YSc$_3$O$_6$ (P2$_1$/m), Zr at the Sc position by ML-r2SCAN with HSE06 band edges (remark: further charges may be stable) → transition level above valence band (+1/0) 4.15 eV
ordered Ga$_{0.8}$Al$_{0.2}$Sb (R3m), Ge at the Ga position by ML-DD-RSH-CAM (remark: further charges may be stable) → transition level above valence band (+1/0) 1.05 eV
SiP$_4$Se$_8$ (F$\bar{4}$3m), Si interstitial by ML-hybrid DFT (HSE06) (remark: further charges may be stable) → transition level above valence band (+1/0) 0.98 eV
TiS3 (P21/m), Br on S's site by ML-r2SCAN+rVV10 with HSE06 band edges (remark: further charges may be stable) → transition level above valence band (+1/0) 0.98 eV
tetragonal inverse spinel Mg$_2$SnO$_4$, Sn interstitial by ML-r2SCAN with HSE06 band edges (remark: further charges may be stable) → transition level above valence band (+1/0) 4.07 eV
Rb$_3$(CO$_3$)F (R$\bar{3}$c), Au at the O position by ML-r2SCAN with HSE06 band edges (remark: further charges may be stable) → transition level above valence band (+1/0) 1.74 eV
NiGe3S8F48 (C2/m), F vacancy by ML-DD-RSH-CAM (remark: further charges may be stable) → transition level above valence band (+1/0) 4.16 eV
SnO2 (R-3m), Al on Sn's site by ML-hybrid DFT (HSE06) (remark: further charges may be stable) → transition level above valence band (+1/0) 0.73 eV
Mg2HgZnSe4 (I-42m), Cu on Mg's site by ML-r2SCAN+rVV10 with HSE06 band edges (remark: further charges may be stable) → transition level above valence band (+1/0) 0.35 eV
ordered Cd$_{0.2}$Zn$_{0.8}$O (I$\bar{4}$m2), N at the O position by ML-hybrid DFT (HSE06) (remark: further charges may be stable) → transition level above valence band (+1/0) 0.37 eV
ordered MgSn$_{0.5}$Si$_{0.5}$N$_2$ (Pmn2$_1$), Si vacancy by ML-hybrid DFT (HSE06) (remark: further charges may be stable) → transition level above valence band (+1/0) 1.97 eV
Al$_4$TiO$_8$ (C2/m), Nb at the Ti position by ML-r2SCAN with HSE06 band edges (remark: further charges may be stable) → transition level above valence band (+1/0) 3.28 eV
CaMg$_2$As$_2$ (P$\bar{3}$m1), S at the As position by ML-hybrid DFT (HSE06) (remark: further charges may be stable) → transition level above valence band (+1/0) 1.93 eV
Ba2MgMoO6 (Fm-3m), O vacancy by ML-DD-RSH-CAM (remark: further charges may be stable) → transition level above valence band (+1/0) 4.26 eV
Sr$_6$Al$_3$Si$_5$P$_5$ (P$\bar{1}$), La at the Sr position by ML-r2SCAN+rVV10 with HSE06 band edges (remark: further charges may be stable) → transition level above valence band (+1/0) 1.11 eV
K$_3$AlAs$_2$ (P$\bar{1}$), Sn at the As position by ML-r2SCAN+rVV10 with HSE06 band edges (remark: further charges may be stable) → transition level above valence band (+1/0) 0.15 eV
Sr$_2$MgBiSb (Cmc2$_1$), Pb at the Sr position by ML-r2SCAN+rVV10 with HSE06 band edges (remark: further charges may be stable) → transition level above valence band (+1/0) 0.01 eV
Sc$_6$WO$_{12}$ (R$\bar{3}$), W interstitial by ML-r2SCAN with HSE06 band edges (remark: further charges may be stable) → transition level above valence band (+1/0) 4.00 eV
Li$_3$TaO$_4$ (C2/c), Re at the Ta position by ML-hybrid DFT (HSE06) (remark: further charges may be stable) → transition level above valence band (+1/0) 3.21 eV
RuP2 (Pnnm), S on P's site by ML-hybrid DFT (HSE06) (remark: further charges may be stable) → transition level above valence band (+1/0) 1.05 eV
Lu$_2$Si$_2$O$_7$ (P2$_1$/c), O interstitial by ML-hybrid DFT (HSE06) (remark: further charges may be stable) → transition level above valence band (+1/0) 0.99 eV
CdSe (P6422), F on Se's site by ML-r2SCAN+rVV10 with HSE06 band edges (remark: further charges may be stable) → transition level above valence band (+1/0) 1.08 eV
NaLi$_3$SiO$_4$ (I4$_1$/a), La at the O position by ML-hybrid DFT (HSE06) (remark: further charges may be stable) → transition level above valence band (+1/0) 4.68 eV
ordered AgIn$_{0.5}$Ga$_{0.5}$Te$_2$ (I$\bar{4}$), Si at the Ga position by ML-r2SCAN+rVV10 with HSE06 band edges (remark: further charges may be stable) → transition level above valence band (+1/0) 1.12 eV